# Machine-learning estimates for real and hypothetical materials

[ML-r²SCAN] Be3Sc4Se [P-4m2]: shear modulus G = 51 GPa
[ML-GGA-PBEsol] Y2FeCoSi2B2 [P-42m]: shear modulus G = 103 GPa
[ML-r²SCAN+rVV10] NbTeN [P4/mmm]: shear modulus G = 34.5 GPa
[ML-r²SCAN+rVV10] BaSrCdGeI2 [P2/c]: shear modulus G = 11.0 GPa
[ML-GGA-PBEsol] Na8Sr2Zr5Si3Sb5 [Amm2]: shear modulus G = 24.8 GPa
[ML-r²SCAN+rVV10] K3Bi2I6Br3 [P-3m1]: shear modulus G = 6.2 GPa
[ML-r²SCAN] Ti8Mo [I4/mmm]: shear modulus G = 31.8 GPa
[ML-r²SCAN] Ba2TbNbO6 [I4/m]: shear modulus G = 71 GPa
[ML-r²SCAN] SnMnSiS4 [I222]: shear modulus G = 15.6 GPa
[ML-r²SCAN+U+rVV10] KMnCl2F [P4/mmm]: shear modulus G = 23.1 GPa
[ML-r²SCAN] Bi8Te [P-62m]: shear modulus G = 12.1 GPa
[ML-r²SCAN+rVV10] RuGa [Pm-3m]: shear modulus G = 107 GPa
[ML-GGA-PBEsol] La2YGaN [P-4]: shear modulus G = 40.3 GPa
[ML-r²SCAN] SiTaP [Pnma]: shear modulus G = 130 GPa
[ML-r²SCAN+U] Ba7STa16O48 [C2/m]: shear modulus G = 45.0 GPa
[ML-r²SCAN] YbNi2P2 [I4/mmm]: shear modulus G = 87 GPa
[ML-r²SCAN] Li5V4B10F2 [P4mm]: shear modulus G = 86 GPa
[ML-GGA-PBEsol] CrCu2Si4Ru12 [I4/mmm]: shear modulus G = 129 GPa
[ML-r²SCAN] Rh3HMg4 [R3]: shear modulus G = 46.7 GPa
[ML-r²SCAN+rVV10] PrYO3 [Pnma]: shear modulus G = 68 GPa
[ML-r²SCAN] GeBiRuO6 [P-31c]: shear modulus G = 71 GPa
[ML-r²SCAN] LiBMo2O8 [Pc]: shear modulus G = 26.6 GPa
[ML-r²SCAN+rVV10] HgAl2SiAs4 [I-4]: shear modulus G = 39.9 GPa
[ML-r²SCAN+rVV10] Ba2VS4 [P21/m]: shear modulus G = 16.4 GPa
[ML-r²SCAN] Ce3Al10Zn9Ga2Ag8 [P6/mmm]: shear modulus G = 47.9 GPa
[ML-r²SCAN] Th6Zr9Ni10Pt15 [Cmc21]: shear modulus G = 56 GPa
[ML-r²SCAN] Sr6Ca2Zn3Ag7Pt [P4/mmm]: shear modulus G = 16.1 GPa
[ML-r²SCAN+rVV10] GeSb2Se5 [P21/c]: shear modulus G = 10.4 GPa
[ML-LDA] HfSc6S3 [Fmm2]: shear modulus G = 50 GPa
[ML-r²SCAN+rVV10] BaLaS2F [P4/nmm]: shear modulus G = 18.0 GPa
[ML-r²SCAN] GdNiAl2 [Cmcm]: shear modulus G = 58 GPa
[ML-r²SCAN] Sr8Al [I4/mmm]: shear modulus G = 7.9 GPa